Ca2Eu(PO4)2 (space group R-3m) was studied in ML-r2SCAN+rVV10, with HSE06's ε∞, where its static dielectric constant equals 15.
In5Ge5Si5NP4 (space group Pmn21) was studied in ML-r2SCAN+rVV10, where its static dielectric constant equals 14.